Output of a DFT surrogate for known or invented materials (not simulated directly).

[ML-DFT (r2SCAN)] tetragonal B2SbP (I-42d), (110) surface: ionization energy = 5.16 eV
[ML-DFT (r2SCAN)] SrTa3NbO3 (P-62m): intrinsic resistivity at 300 K = 43.2 μΩ·cm